Estimates, from a fitted model

Columns: ML-estimated lattice constant a [Å]; ML-estimated highest Raman-active frequency [cm⁻¹]
ReH8N2Cl6 (space group Fm-3m): 9.41, 2300
Sr6Gd2Ti4O17 (space group P6_3/mmc): 5.312, 790
BaMn0.2Re0.8H9 (space group P6_3/mmc): 5.823, 2000
Mn14Cu19 (space group R-3c): 5.431, 270
BaNb4O11 (space group P6_322): 6.117, 900
SmCu0.44In1.56 (space group P6_3/mmc): 5.981, 180
Zn(NdO3)2 (space group P4_2/mnm): 5.453, 770
K2GeH6 (space group Fm-3m): 8.50, 1800
Li0.06Na5.94Cd16Au7 (space group Fm-3m): 10.34, 190
Ba3Ta2Zn0.9Cd0.1O9 (space group P-3m1): 5.809, 820
Ag3CoSb3S7 (space group Fm-3m): 7.34, 340
TbBeSb (space group F-43m): 4.282, 400
BaRu0.49Mn0.51O3 (space group I4/mcm): 6.57, 710
SrFe3.75Os0.25Sb12 (space group Im-3): 9.45, 250
Zr11Rh12N18 (space group I-43m): 7.30, 640
Fe3BH3O6 (space group P6_3/m): 7.32, 2900